1. Bi4Zn2La3 (C2/m): ML-r2SCAN+rVV10 bulk modulus 53 GPa
2. YSm5N4 (100) surface (P21/c): ML-r²SCAN surface energy 0.91 J/m2
3. hexagonal Hf5Si3(10-10)/trigonal BaMg2Sb2(0001) interface: ML-r2SCAN+rVV10 with HSE06 band edges (remark: this method failed a lab check) electron barrier 0.19 eV
4. CoNbY2O6 (100) surface (P21), from the bulk band edges: ML-r²SCAN ionization energy 3.24 eV
5. Zr15LuI32 (P1): ML-PBE0 estimated band gap 1.15 eV
6. SrLa2Mo4O16 (C2/c): ML-HSE estimated band gap 5.00 eV
7. MnCu2F6 (C2/m): ML-r²SCAN bulk modulus 68 GPa
8. Sr4GeMoO8 (P2/m): ML-HSE estimated band gap 1.45 eV
9. SbO5As (P212121), for T = 300 K: ML-r²SCAN isotopically pure lattice thermal conductivity 6.1 W/(m K)
10. Ge–Te–S glass (32 at.% Ge, 14 at.% Te and 54 at.% S): an ML model of a learned potential density 3.16 g/cm³
11. ZrGa2/Ge(111) interface: ML-r2SCAN with HSE06 band edges (remark: this method failed a lab check) electron barrier 0.45 eV
12. Y3Pb on amorphous ZrO2: ML-r²SCAN (remark: a learned potential made the glass) unrelaxed work of separation 3.97 J/m²
13. Li2GeP2 (Ibam): ML-r2SCAN+rVV10 shear modulus 21.8 GPa
14. amorphous Sn48Zr25Mg18Hf9 oxide: ML-r2SCAN+rVV10 (remark: a learned potential made the glass) Young's modulus 132 GPa
15. Rh3Be on amorphous Al2O3: ML-r²SCAN (remark: a learned potential made the glass; this method failed a lab check) effective work function 4.72 eV
16. Sr2OCN2 (R-3m), point defect La_Sr, at the defect's most favorable μ limit: ML-r2SCAN with HSE06 band edges (remark: further charges may be stable) formation energy with Fermi level in mid gap -0.41 eV
17. Ca4Eu2Ga3 (I4/mmm), (001) surface: ML-r2SCAN+rVV10 work function 3.03 eV
18. Sn8Ag8YLa7 (P63mc): ML-r²SCAN shear modulus 36.7 GPa
19. FeIn4TeP4 (Cmc21): ML-HSE estimated band gap 1.25 eV
20. PtCo4Ga3CrMn3 (P4/mmm): ML-r²SCAN energy of formation -0.30 eV/atom
21. 1L-WSSe (Se side down)/IrTe2: ML-r2SCAN+rVV10 unrelaxed work of separation 0.31 J/m²
22. WTaCsN4 (P-3): ML-r2SCAN+rVV10 mean electron mass 1.17 m_e
23. Bi2Sr2O5 (011) surface (P21/c), from the bulk band edges: ML-r²SCAN ionization energy 4.40 eV
24. β-(AlxGa1−x)2O3 (x = 0.125)/β-Al0.75In0.5Ga0.75O3 (substrate: β-Al0.5Ga1.5O3(−201)): an ML model of a dielectric-dependent hybrid + spin-orbit coupling (remark: this method failed a lab check) hole barrier from the first layer into the second -0.36 eV
25. C4H10CaN8O6 (P-1): ML-GW (G0W0 from HSE06) estimated band gap 5.34 eV
26. AlGaN2 (P3m1), point defect B_Al: ML-r2SCAN with HSE06 band edges (remark: further charges may be stable) transition level above valence band (0/-1) 4.48 eV
27. Cu3Rh2Sr2 (113) surface (C2/m): ML-RPBE adsorption energy of N by RPBE -0.06 eV
28. AlAs0.1875P0.8125/InP on GaAs(001): ML-HSE06 + spin-orbit coupling (remark: this method failed a lab check) hole barrier from the first layer into the second -0.50 eV
29. ZnW31 (100) surface (Fm-3m): ML-r²SCAN work function 4.19 eV
30. W, V in dilute solid solution: ML-r²SCAN heat of solution from its element -0.37 eV
31. MoIr3 (Immm): ML-PBEsol + spin-orbit coupling phonon-limited resistivity at 300 K 11.9 μΩ cm
32. CaScO2I (C2/m): ML-DD-r2SCANH with spin-orbit coupling estimated band gap 5.32 eV